A fitted model's guesses for known or invented materials (not simulated directly):

* TcThBr (P$\bar{6}$m2, #187): ML-r2SCAN+rVV10 volume 25.1 Å^3/atom
* Ti$_{2}$AuPd$_{2}$Sc (P$\bar{3}$m1, #164): ML-r²SCAN C$_{12}$ 125 GPa
* Cr$_{2}$CeC (R$\bar{3}$m, #166): ML-r²SCAN solar absorptivity of the opaque material 42.2 %
* RuIrTi$_{2}$CsS$_{2}$O$_{14}$ (I$\bar{4}$, #82): ML-r²SCAN density-of-states mass m$_{d}$* for holes 12.8 m_e